# Approximate values from a learned model for materials that may not exist

[ML-r2SCAN meta-GGA] Ti3Rh/ZrO2 (remark: a learned potential made the glass; this method failed a lab check): eWF = 3.76 eV
[ML-r2SCAN meta-GGA] largely disordered Zn3Ru/ZrO2, interfacial oxygen 2 nm⁻² (remark: a learned potential made the glass; this method failed a lab check): eWF = 4.33 eV
[ML-r2SCAN meta-GGA] crystalline Nb3TiN4/Al2O3 (remark: a learned potential made the glass; this method failed a lab check): eWF = 3.77 eV
[ML-r2SCAN meta-GGA] crystalline Zn3RuC4/HfO2 (remark: a learned potential made the glass; this method failed a lab check): eWF = 4.00 eV
[ML-r2SCAN meta-GGA] crystalline Zr/Al2O3 (remark: a learned potential made the glass; this method failed a lab check): eWF = 3.63 eV
[ML-r2SCAN meta-GGA] BiSc on amorphous HfO2 (remark: a learned potential made the glass; this method failed a lab check): eWF = 3.40 eV
[ML-r2SCAN meta-GGA] Bi3La/ZrO2 (remark: a learned potential made the glass; this method failed a lab check): eWF = 3.76 eV
[ML-r2SCAN meta-GGA] IrSc/HfO2 (remark: a learned potential made the glass; this method failed a lab check): eWF = 3.62 eV
[ML-r2SCAN meta-GGA] Y3Pd/ZrO2 (remark: a learned potential made the glass; this method failed a lab check): eWF = 3.57 eV
[ML-r2SCAN meta-GGA] Cd/SiO2 (remark: a learned potential made the glass; this method failed a lab check): eWF = 3.84 eV
[ML-r2SCAN meta-GGA] Ni3Tc on amorphous HfSiO4 with 7 O/nm² between them (remark: a learned potential made the glass; this method failed a lab check): eWF = 5.69 eV
[ML-r2SCAN meta-GGA] Tc3Pt/HfSiO4, interfacial oxygen 4.5 nm⁻² (remark: a learned potential made the glass; this method failed a lab check): eWF = 5.19 eV
[ML-r2SCAN meta-GGA] largely disordered NiPb/Al2O3 (remark: a learned potential made the glass; this method failed a lab check): eWF = 4.08 eV
[ML-r2SCAN meta-GGA] largely disordered Zn/Al2O3 (remark: a learned potential made the glass; this method failed a lab check): eWF = 3.96 eV
[ML-r2SCAN meta-GGA] TaN on amorphous ZrO2 with 7 O/nm² between them (remark: a learned potential made the glass; this method failed a lab check): eWF = 4.87 eV
[ML-r2SCAN meta-GGA] HfSb/SiO2 (remark: a learned potential made the glass; this method failed a lab check): eWF = 4.27 eV
[ML-r2SCAN meta-GGA] crystalline Ir3BaN4/Al2O3, interfacial oxygen 2 nm⁻² (remark: a learned potential made the glass; this method failed a lab check): eWF = 4.21 eV
[ML-r2SCAN meta-GGA] Sc3W/HfO2 (remark: a learned potential made the glass; this method failed a lab check): eWF = 3.34 eV
[ML-r2SCAN meta-GGA] Al3Ta/SiO2 (remark: a learned potential made the glass; this method failed a lab check): eWF = 3.98 eV
[ML-r2SCAN meta-GGA] Mg3Sr/Al2O3, interfacial oxygen 4.5 nm⁻² (remark: a learned potential made the glass; this method failed a lab check): eWF = 3.17 eV
[ML-r2SCAN meta-GGA] largely disordered SrZr/ZrO2, interfacial oxygen 7 nm⁻² (remark: a learned potential made the glass; this method failed a lab check): eWF = 3.47 eV
[ML-r2SCAN meta-GGA] Ru3Be/HfO2 (remark: a learned potential made the glass; this method failed a lab check): eWF = 4.26 eV
[ML-r2SCAN meta-GGA] TlZr/HfSiO4, interfacial oxygen 2 nm⁻² (remark: a learned potential made the glass; this method failed a lab check): eWF = 4.20 eV
[ML-r2SCAN meta-GGA] Sc3Si/HfO2 (remark: a learned potential made the glass; this method failed a lab check): eWF = 3.33 eV